{"compound": "Bi₃InSe₆", "space_group": "P2₁/m", "system": "Bi vacancy", "method": "ML-r2SCAN+rVV10 with HSE06 band edges", "remark": "further charges may be stable", "(0/-) acceptor level above the valence band [eV]": 0.26}
{"compound": "Al(IO₃)F₂", "space_group": "P6₃", "system": "native F interstitial", "method": "ML-r2SCAN with HSE06 band edges", "remark": "further charges may be stable", "(0/-) acceptor level above the valence band [eV]": 2.36}
{"compound": "Cu₅GaSi₂Se₈", "space_group": "P1", "system": "Eu substituting for Ga", "method": "ML-HSE", "remark": "further charges may be stable", "(0/-) acceptor level above the valence band [eV]": 0.55}
{"compound": "GaAl3N4", "space_group": "Cm", "system": "Mg on Ga's site", "method": "ML-r2SCAN with HSE06 band edges", "remark": "further charges may be stable", "(0/-) acceptor level above the valence band [eV]": 0.91}